Machine-learning estimates, not calculations

{"formula": "cubic InP(110) covered by tetragonal CuAl2(211)", "xc": "ML-predicted r2SCAN+rVV10", "remark": "this method failed a lab check: work of separation", "work per unit area to separate the interface into two free surfaces [J m-2]": 1.28}